Estimates for ideal, clean interfaces

Ti5Si4(101) [P4_12_12] on an YB2(10-11) [P6/mmm] substrate | ML-estimated r2SCAN+rVV10 | W_sep: 2.9 J/m^2
TaS2(0001) [P6_3/mmc] on a CuBS2(110) [I-42d] substrate | ML-estimated r2SCAN+rVV10 (remark: this method failed a lab check: work of separation) | W_sep: 0.3 J/m^2
Cs2TeBr6(100) [Fm-3m] on a BaTiO3(100) [Amm2] substrate | ML-estimated r2SCAN+rVV10 | W_sep: 0.2 J/m^2
P63/mmc Tm(0001) on Pnnm FeAs2(001) | ML-estimated r2SCAN+rVV10 (remark: this method failed a lab check: work of separation) | W_sep: 3.7 J/m^2